Rough figures, taken from calculations and perturbed at random

Q: What does approximate hybrid DFT (HSE06) give for Sc replacing Hf adjacent to N replacing O in monoclinic HfO2 in P2_1/c, #14?
A: The transition level (2-/+) above Ev is 2.14 eV.

Q: What does approximate hybrid DFT (HSE06) give for Ti replacing Zr adjacent to C replacing O in monoclinic ZrO2?
A: The transition level (2-/2+) above Ev is 3.93 eV.

Q: What does approximate hybrid DFT (HSE06) give for Ti replacing Ga adjacent to Sn replacing Ga in β-Ga2O3 in C2/m, #12?
A: The double donor level (+/2+) above Ev is 3.45 eV.

Q: What does approximate hybrid DFT (HSE06) give for Si replacing Y adjacent to F replacing O in cubic Y2O3 in Ia-3, #206?
A: The triple donor level (2+/3+) above Ev is 0.28 eV.

Q: What does approximate hybrid DFT (HSE06) give for a missing In atom adjacent to a Zn-on-Ga antisite defect in ZnGaInO4 in P2/m, #10 (an ordered alloy) (remark: Zn_Ga–v_In(0) can rearrange into a lower defect; the host may rearrange around Zn_Ga–v_In(0); the host may rearrange around Zn_Ga–v_In(-1); Zn_Ga–v_In can rearrange into a lower defect)?
A: The acceptor ionization energy (-/0) is 1.35 eV.

Task: estimate the approximate hybrid DFT (HSE06) result for Sn replacing Zn adjacent to Al replacing Zn in wurtzite ZnO in P6_3mc, #186.
Answer: transition level (+/3+) above Ev 1.82 eV

Q: What does approximate hybrid DFT (HSE06) give for a native O interstitial adjacent to W replacing Hf in ordered Hf0.5Zr0.5O2 in Pc, #7 (an ordered alloy)?
A: The transition level (0/2+) above Ev is 1.71 eV.

Q: What does approximate hybrid DFT (HSE06) give for B replacing Si adjacent to B replacing Si in 4H-SiC?
A: The acceptor ionization energy (-/0) is 1.39 eV.

Task: estimate the approximate hybrid DFT (HSE06) result for Zr replacing Al adjacent to Ge replacing Al in corundum (Al2O3) (remark: some electrons of Ge_Al–Zr_Al(-3) may be the host's own).
Answer: triple acceptor level (3-/2-) above Ev 7.17 eV

Q: What does approximate hybrid DFT (HSE06) give for N replacing O adjacent to Al replacing Si in quartz (SiO2) in P3_221, #154?
A: The donor level (0/+) above Ev is 1.49 eV.

Q: What does approximate hybrid DFT (HSE06) give for Sc replacing Mg adjacent to F replacing O in periclase (MgO)?
A: The donor level (0/+) above Ev is 6.44 eV.

Task: estimate the approximate hybrid DFT (HSE06) result for a missing As atom adjacent to a missing Al atom in zinc-blende AlAs in F-43m, #216.
Answer: double donor level (+/2+) above Ev 0.47 eV

Task: estimate the approximate hybrid DFT (HSE06) result for a missing N atom in wurtzite GaN in P6_3mc, #186.
Answer: transition level (+/3+) above Ev 0.7 eV

Q: What does approximate hybrid DFT (HSE06) give for a B-on-N antisite defect adjacent to a B-on-N antisite defect in hexagonal BN?
A: The double acceptor level (2-/-) above Ev is 4.76 eV.

Task: estimate the approximate hybrid DFT (HSE06) result for Ge replacing Si adjacent to Al replacing Si in β-Si3N4.
Answer: acceptor ionization energy (-/0) 0.93 eV

Q: What does approximate hybrid DFT (HSE06) give for F at an interstitial site adjacent to Zn replacing In in c-In2O3 (remark: Zn_In–F_i(+1) can rearrange into a lower defect; Zn_In–F_i(0) can rearrange into a lower defect; the host may rearrange around Zn_In–F_i(0); Zn_In–F_i can rearrange into a lower defect)?
A: The donor level (0/+) above Ev is 0.51 eV.

Q: What does approximate hybrid DFT (HSE06) give for a missing N atom adjacent to O replacing N in 2H-AlN?
A: The double acceptor level (2-/-) above Ev is 4.99 eV.

Task: estimate the approximate hybrid DFT (HSE06) result for a lattice vacancy adjacent to a substitutional Ge dopant in diamond (C).
Answer: donor level (0/+) above Ev 0.24 eV

Task: estimate the approximate hybrid DFT (HSE06) result for Ge on La's site next to Zr on La's site in hexagonal La2O3 in P-3m1 (remark: the host may rearrange around Ge_La–Zr_La(+3)).
Answer: triple donor level (2+/3+) above Ev 0.84 eV

Task: estimate the approximate hybrid DFT (HSE06) result for Zr on Sc's site next to Zr on Sc's site in cubic Sc2O3 in Ia-3.
Answer: acceptor ionization energy (-/0) 6.09 eV

Task: estimate the approximate hybrid DFT (HSE06) result for a substitutional P dopant adjacent to a substitutional As dopant in diamond-cubic Ge in Fd-3m, #227.
Answer: donor level (0/+) above Ev 0.2 eV

Task: estimate the approximate hybrid DFT (HSE06) result for a missing O atom adjacent to a missing Al atom in rhombohedral AlLaO3.
Answer: triple acceptor level (3-/2-) above Ev 5.25 eV

Task: estimate the approximate hybrid DFT (HSE06) result for Bi on Si's site next to a vacancy of Si in diamond cubic Si in Fd-3m (remark: at or just beyond a band edge in HSE06).
Answer: double acceptor level (2-/-) above Ev 0.89 eV

Q: What does approximate hybrid DFT (HSE06) give for Re replacing Mo adjacent to Cl replacing S in 2H-MoS2?
A: The donor level (0/+) above Ev is 0.83 eV.